Estimates, from a fitted model

ML-estimated Debye characteristic temperature [K]:
Ir3NbB2 = 352
Zn3Si = 310
arsenic(V) chloride (AsCl5) = 149
Hf0.95Zr0.05C0.96 = 568
Fe2CuSe2 = 235
HgSnCuInO4 = 282
Sc2GdSi2B2C2 = 530
Ir2Se (Fd-3m, cubic) = 263
SiAu2Br = 126
AlNdSb = 265
Cr2Zn6Yb3As7 = 256
HfScTiMnV = 274
PrSi4 = 414
ZnBaPHO5 = 373
IrCu2 = 347
Re3As (Pm-3n, cubic) = 324
K0.7Cs0.3Br (Cmcm, orthorhombic) = 145
AlMg2Ti = 496
Y0.7Dy0.3Cr6Ge6 = 475
Sb4Pt7As6 = 240
Cr0.3Mn0.7 = 448
V1.6Pt1.4P = 322
InMoNNb = 360
RhMg2Sr = 246